crystal	theory	remark	work of separation [J/m²]
R-3m RbSmSe2(10-14) on P42/mnm TaO2(100)	ML-r²SCAN+rVV10	this method failed a lab check	0.76
Pnma LaCrO3(100) on P63/mmc BaAgSb(0001)	ML-r²SCAN+rVV10	this method failed a lab check	0.73
Fm-3m BaO(100) on I-42d CuGaS2(110)	ML-r²SCAN+rVV10	this method failed a lab check	0.76
cubic calcium oxide (100)/cubic zinc sulfide (110)	ML-r²SCAN+rVV10	this method failed a lab check	0.57
Pnma ScAlO3(100) on Fm-3m Au(111)	ML-r²SCAN+rVV10	this method failed a lab check	0.93
cubic LaMg (110)/trigonal BaMg2Sb2 (0001)	ML-r²SCAN+rVV10	this method failed a lab check	1.23
I4/mcm CuAl2(110) on I4/mmm WSi2(001), fit 2	ML-r²SCAN+rVV10	this method failed a lab check	2.72
hexagonal zirconium monotelluride (11-20)/trigonal magnesium iodide (0001)	ML-r²SCAN+rVV10	this method failed a lab check	0.28
cubic TiIr3 (111)/rhombohedral Sb2TeSe2 (0001)	ML-r²SCAN+rVV10	this method failed a lab check	1.57
cubic Ca3BiN (100)/orthorhombic Cu3AsS4 (010)	ML-r²SCAN+rVV10	this method failed a lab check	1.48
tetragonal titanium diantimonide (101)/orthorhombic strontium zinc oxide (001)	ML-r²SCAN+rVV10	this method failed a lab check	1.43
hexagonal titanium (0001)/cubic Ti3AlC (111)	ML-r²SCAN+rVV10	this method failed a lab check	5.60
P63/mmc ZrNi3(0001) on Pna21 BiInO3(100)	ML-r²SCAN+rVV10	this method failed a lab check	2.67
orthorhombic Ru2Si (010)/cubic zinc sulfide (110)	ML-r²SCAN+rVV10	this method failed a lab check	1.63
hexagonal samarium (0001)/tetragonal thorium tetrachloride (101)	ML-r²SCAN+rVV10	this method failed a lab check	1.02
trigonal neodymium oxyselenide (01-11)/orthorhombic nickel monosilicide (111)	ML-r²SCAN+rVV10	this method failed a lab check	1.49
cubic potassium chloride (100)/monoclinic zinc tungstate (010), lattice match 4	ML-r²SCAN+rVV10	this method failed a lab check	0.41
cubic SrPd2 (110)/cubic magnesium silicide (111)	ML-r²SCAN+rVV10	this method failed a lab check	1.99
trigonal MgO2H2 (0001)/cubic magnesium oxide (100)	ML-r²SCAN+rVV10	this method failed a lab check	0.56
P63/mcm Zr5Si3(10-10) on I4/mmm TiH2(101)	ML-r²SCAN+rVV10	this method failed a lab check	2.91
tetragonal barium ditelluride (112)/trigonal silica (01-11), lattice match 3	ML-r²SCAN+rVV10	this method failed a lab check	1.26
Fddd RuGa2(111) on I-42d AgGaTe2(103)	ML-r²SCAN+rVV10	this method failed a lab check	1.47
tetragonal InGaSb2 (001) [zincblende (100)]/tetragonal barium titanate (100)	ML-r²SCAN+rVV10	this method failed a lab check	0.80
silica (001) (P4_32_12)/rhombohedral magnesium cyanamide (01-12)	ML-r²SCAN+rVV10	this method failed a lab check	1.65
hexagonal tungsten disulfide (0001)/cubic zinc selenide (100), lattice match 2	ML-r²SCAN+rVV10	this method failed a lab check	0.32
P63/mmc Ti2AlN(0001) on P3121 Te(10-10)	ML-r²SCAN+rVV10	this method failed a lab check	3.53
hexagonal tungsten diselenide (0001)/orthorhombic Cu2CdSiSe4 (010), lattice match 2	ML-r²SCAN+rVV10	this method failed a lab check	0.29
hexagonal lanthanum (0001)/hexagonal Mn5Ge3 (0001)	ML-r²SCAN+rVV10	this method failed a lab check	2.52
trigonal ditantalum nitride (10-10)/monoclinic bismuth vanadate (010)	ML-r²SCAN+rVV10	this method failed a lab check	3.03
Fm-3m ZrN(100) on Pmc21 AlInSb2(100) [wurtzite (11-20)]	ML-r²SCAN+rVV10	this method failed a lab check	1.16
tetragonal niobium tetratelluride (100)/orthorhombic Y3Ge4 (001), lattice match 2	ML-r²SCAN+rVV10	this method failed a lab check	1.30
tetragonal indium (101)/orthorhombic germanium selenide (100)	ML-r²SCAN+rVV10	this method failed a lab check	0.52